Estimated by a model fitted to DFT

face-centered cubic Ni(110) with a rhombohedral Ti₂O₃(0001) overlayer / ML-predicted r²SCAN+rVV10 / work of separation: 2.5 J m-2
cubic CdSe(111)A with a hexagonal V₂AlC(0001) overlayer / ML-predicted r²SCAN+rVV10 (remark: this method failed a lab check: work of separation) / work of separation: 2.53 J m-2
bcc Cr(110) with a trigonal Ti₂O(01-11) overlayer / ML-predicted r²SCAN+rVV10 / work of separation: 3.11 J m-2
orthorhombic SrBi₂Ta₂O₉(100) with a tetragonal FePd(001) overlayer / ML-predicted r²SCAN+rVV10 (remark: this method failed a lab check: work of separation) / work of separation: 2.77 J m-2
P-31m Ta2N(10-10) on P63/m Ti3Se4(10-10) / ML-predicted r²SCAN+rVV10 / work of separation: 2.01 J m-2
cubic LaNi₂(111) with an orthorhombic CoB(001) overlayer / ML-predicted r²SCAN+rVV10 / work of separation: 3.53 J m-2
orthorhombic SrSnO₃(001) with a fcc Pd(100) overlayer / ML-predicted r²SCAN+rVV10 (remark: this method failed a lab check: work of separation) / work of separation: 1.76 J m-2
Sr(111)/PbWO₄(101) interface / ML-predicted r²SCAN+rVV10 (remark: this method failed a lab check: a work of adhesion's change between two substrates) / work of separation: 1 J m-2